A fitted model's guesses for possibly hypothetical materials (not calculations):

Within ML-r2SCAN+U, Zn2ScSbO6 (space group P1) is found to have a modulus of elasticity in shear of 78 GPa.
Within ML-r2SCAN with HSE06 band edges, Zr₃Ir deposited on diamond(110) (remark: this method failed a lab check) is found to have an electron Schottky barrier of 4.31 eV.
Within ML-r2SCAN, quasi-harmonic to first order, Sr₄Li₂CdBiO₁₃ (space group Pm) is found to have a mean linear thermal expansion coefficient at 300 K from r2SCAN of 17.7 10⁻⁶/K.
gallium-antimony-tellurium-selenium glass (6 at.% Ga, 11 at.% Sb, 8 at.% Te and 75 at.% Se) was studied in ML-HSE06 (remark: a learned potential made the glass), where its predicted energy gap excluding band tails equals 1.59 eV.
Within ML-r2SCAN+rVV10 with HSE06 band edges, the point defect N_S in MgCdS₂ (space group Pna2₁) (growth conditions giving the lowest defect formation energy) (remark: further charges may be stable) is found to have a midgap formation energy of 2.59 eV.
Within ML-HSE06 + spin-orbit coupling, Al0.125Ga0.875As0.375Sb0.625/GaAs on GaAs(001) (remark: this method failed a lab check) is found to have a valence band offset of Al₀.₁₂₅Ga₀.₈₇₅As₀.₃₇₅Sb₀.₆₂₅ with respect to GaAs of 0.76 eV.
Within ML-r2SCAN+rVV10 with HSE06 band edges, R-3c AlF3(01-12) on Pnma NdBO3(101) (remark: 4f levels left out) is found to have a valence band offset of AlF₃ with respect to NdBO₃ of -4.66 eV.
Within ML-r2SCAN+rVV10, KH₃PO₃F (space group Iba2) is found to have a modulus of elasticity in shear of 10.5 GPa.
Zr₁₃.₈Si₁₀.₆Ta₇.₇O₆₇.₉ glass was studied in ML-r2SCAN (remark: a learned potential made the glass), where its static k value equals 13.2.
Within ML-r2SCAN, Pd2SnSi (space group Pmn21) is found to have a plasma energy ħω_p of 5.21 eV.
amorphous Si80Al14Ti6 oxynitride with 22% N was studied in an ML model of a learned potential, where its density (d) equals 2.52 g/cm3.
Al₃TiAs₄ (space group Pm3̄m) was studied in ML-r2SCAN, where its mean linear CTE at 300 K equals 13.2 10⁻⁶/K.
Within ML-HSE06, PbAlCl₄ (space group P1̄) is found to have a predicted energy gap of 3.89 eV.
Within ML-r2SCAN with HSE06 band edges, the point defect Oᵢ in Zr₃TiO₈ (space group P2₁/c) (remark: further charges may be stable) is found to have a (0/-1) defect level above the top of the valence band of 2.26 eV.
BaSr₃Zn₂ (space group P6/mmm) was studied in ML-r2SCAN, where its predicted energy gap equals 0.00 eV.
Within ML-r2SCAN, the (201) surface of YMg2O5P (space group Pnma) is found to have a surface energy σ of 1.03 J/m².
A (011̄)-oriented surface of MnTa₂O₆ (manganese tantalate) (space group P1̄) was studied in ML-r2SCAN, where its surface energy σ equals 0.87 J/m².
Ca₂Au₂Sb(131) (space group C2/c) was studied in ML-RPBE, where its DFT (RPBE) adsorption energy for H* equals -0.10 eV.
Within ML-r2SCAN, Ta₂₁.₁P₇.₄O₇₁.₄ glass (remark: a learned potential made the glass) is found to have a static k value of 14.1.
CsAgMoS₄ (space group P4/n) was studied in ML-r2SCAN+rVV10, where its effective mass of electrons equals 1.97 m₀.
Within ML-r2SCAN with HSE06 band edges, the point defect Tm_Zn in NaZn₄AsP₂ (space group R3̄m) (remark: further charges may be stable; 4f levels left out) is found to have a (+1/0) defect level above the top of the valence band of 1.04 eV.
tetragonal Th₂N₂Te(102) on top of hexagonal MoSe₂(0001) was studied in ML-r2SCAN+rVV10 (remark: this method failed a lab check), where its work of separation per unit area equals 0.47 J/m².
Within ML-HSE06, ScBO₃ (scandium borate) (space group Cmcm) is found to have a high-frequency dielectric constant of 3.55.
Within ML-r2SCAN, a pair of Hf_P and P_Hf antisite defects in HfP (hafnium phosphide) (space group I4₁md) (charge: 0) is found to have a swap energy ΔE_swap for two nearby atoms of 7.98 eV.
Within ML-r2SCAN+rVV10, Si₂₈.₅Sc₅.₈O₆₅.₇ glass (remark: a learned potential made the glass) is found to have a formation energy per atom (E_form) of -3.07 eV atom⁻¹.
Within ML-r2SCAN, Ca2MgSb2 (space group Cmc21) is found to have a mean κ_lat at 300 K with no phonon–isotope scattering (r2SCAN phonon BTE) of 1.75 W/m-K.
Within ML-HSE06, Rb₁₅Sr₃Ca₂Ni₁₀F₄₅ (space group P3̄m1) is found to have a high-frequency dielectric constant of 2.19.
Within ML-r2SCAN, Ca₂AgNdO₆ (space group C2/m) is found to have an effective mass of electrons of 1.94 m₀.
Within ML-r2SCAN with HSE06 band edges, MoB deposited on α-Ga₂O₃(0001) (remark: this method failed a lab check) is found to have an electron Schottky barrier of 0.58 eV.
Y2PtNi3Ge4 (space group P-4m2) was studied in ML-r2SCAN, where its plasma energy ħω_p equals 4.76 eV.
Within ML-HSE06 + spin-orbit coupling, InP/In0.375Al0.625As0.75P0.25 on InP(001) (remark: this method failed a lab check) is found to have a conduction band offset of In₀.₃₇₅Al₀.₆₂₅As₀.₇₅P₀.₂₅ with respect to InP of 0.50 eV.
A dilute Pt solute in Cr (space group Im-3m) was studied in ML-r2SCAN, where its solution energy relative to the elemental solute equals -0.20 eV.